{"formula": "CoInF6", "sg": "Fm-3m", "case": "(211) surface", "xc": "ML-DFT (r2SCAN)", "ionization potential [eV]": 8.66}
{"formula": "orthorhombic CdSi2N4H8S2Br2", "sg": "Pnma", "case": "(100) surface", "xc": "ML-r²SCAN+rVV10", "ionization potential [eV]": 6.32}
{"formula": "monoclinic SnHfO4", "sg": "Pm", "case": "(100) surface", "xc": "ML-r²SCAN+rVV10", "ionization potential [eV]": 7.71}
{"formula": "monoclinic InZnAgTe3", "sg": "Cc", "case": "(001) surface", "xc": "ML-r²SCAN+rVV10", "ionization potential [eV]": 5.30}
{"formula": "Ag4Ga3Al(SeO4)8", "sg": "C2/m", "case": "(001) surface", "xc": "ML-DFT (r2SCAN)", "ionization potential [eV]": 6.04}
{"formula": "Sr2Ca2Sb2IBr", "sg": "Pm", "case": "(12-1) surface", "xc": "ML-DFT (r2SCAN)", "ionization potential [eV]": 3.91}
{"formula": "trigonal UPb2SrRb2O9", "sg": "P-3m1", "case": "(10-10) surface", "xc": "ML-DFT (r2SCAN)", "ionization potential [eV]": 5.99}
{"formula": "KPtVO4", "sg": "C2/m", "case": "(001) surface", "xc": "ML-r²SCAN+rVV10", "ionization potential [eV]": 3.60}
{"formula": "SrBa3GeN4", "sg": "Cm", "case": "(20-1) surface", "xc": "ML-DFT (r2SCAN)", "ionization potential [eV]": 1.81}
{"formula": "CsGeSe2S", "sg": "P-1", "case": "(011) surface", "xc": "ML-r²SCAN+rVV10", "ionization potential [eV]": 4.79}
{"formula": "rhombohedral SnAs2S6", "sg": "R3", "case": "(01-12) surface", "xc": "ML-r²SCAN+rVV10", "ionization potential [eV]": 6.24}
{"formula": "RaSrTaBiO6", "sg": "P2/m", "case": "(100) surface", "xc": "ML-r²SCAN+rVV10", "ionization potential [eV]": 4.75}
{"formula": "cubic Bi2MgBa10As4O8", "sg": "Pm-3m", "case": "(110) surface", "xc": "ML-DFT (r2SCAN)", "ionization potential [eV]": 2.20}
{"formula": "rhombohedral Be3CaSe4", "sg": "R3m", "case": "(10-11) surface", "xc": "ML-r²SCAN+rVV10", "ionization potential [eV]": 5.24}
{"formula": "hexagonal PmCl3", "sg": "P6_3/mmc", "case": "(10-10) surface", "xc": "ML-r²SCAN+rVV10", "remark": "4f levels left out", "ionization potential [eV]": 7.98}
{"formula": "monoclinic Ga4Pr3B2ClO12F2", "sg": "P2_1", "case": "(10-1) surface", "xc": "ML-DFT (r2SCAN)", "remark": "4f levels left out", "ionization potential [eV]": 6.48}
{"formula": "trigonal Nb2ZnBa3O9", "sg": "P-3m1", "case": "(10-12) surface", "xc": "ML-r²SCAN+rVV10", "ionization potential [eV]": 5.82}
{"formula": "tetragonal Bi2O2IBr", "sg": "P4/nmm", "case": "(001) surface", "xc": "ML-r²SCAN+rVV10", "ionization potential [eV]": 6.83}
{"formula": "orthorhombic CsGeBi", "sg": "Pnma", "case": "(001) surface", "xc": "ML-DFT (r2SCAN)", "ionization potential [eV]": 3.33}
{"formula": "hexagonal CuBr", "sg": "P6_3/mmc", "case": "(0001) surface", "xc": "ML-DFT (r2SCAN)", "ionization potential [eV]": 4.95}
{"formula": "triclinic GaBiSrS4", "sg": "P-1", "case": "(100) surface", "xc": "ML-DFT (r2SCAN)", "ionization potential [eV]": 5.88}
{"formula": "monoclinic Sn3Zn2As2O13", "sg": "P2_1/c", "case": "(100) surface", "xc": "ML-DFT (r2SCAN)", "ionization potential [eV]": 7.54}
{"formula": "orthorhombic Pt4FeZnNaO11", "sg": "Imma", "case": "(101) surface", "xc": "ML-DFT (r2SCAN)", "ionization potential [eV]": 4.97}
{"formula": "CuMgTi2O6", "sg": "P-1", "case": "(10-1) surface", "xc": "ML-r²SCAN+D4", "ionization potential [eV]": 6.40}
{"formula": "K2Be(SO4)2", "sg": "P-1", "case": "(001) surface", "xc": "ML-r²SCAN+U+rVV10", "ionization potential [eV]": 6.80}
{"formula": "K2Ba(CO3)2", "sg": "R-3m", "case": "(21-31) surface", "xc": "ML-DFT (r2SCAN)", "ionization potential [eV]": 4.21}
{"formula": "monoclinic C8H5LiO4", "sg": "P2_1/c", "case": "(010) surface", "xc": "ML-DFT (r2SCAN)", "ionization potential [eV]": 5.62}
{"formula": "trigonal TcBiSeO6", "sg": "P-31c", "case": "(0001) surface", "xc": "ML-DFT (r2SCAN)", "ionization potential [eV]": 4.37}
{"formula": "orthorhombic NiCaC2", "sg": "Fdd2", "case": "(100) surface", "xc": "ML-DFT (r2SCAN)", "ionization potential [eV]": 2.53}
{"formula": "tetragonal BiLiS2", "sg": "I4_1/amd", "case": "(101) surface", "xc": "ML-DFT (r2SCAN)", "ionization potential [eV]": 5.14}
{"formula": "monoclinic Hf2MgSrS6", "sg": "C2/m", "case": "(001) surface", "xc": "ML-DFT (r2SCAN)", "ionization potential [eV]": 3.93}
{"formula": "monoclinic GdPSeS3", "sg": "P2_1/m", "case": "(10-1) surface", "xc": "ML-r²SCAN+rVV10", "ionization potential [eV]": 6.18}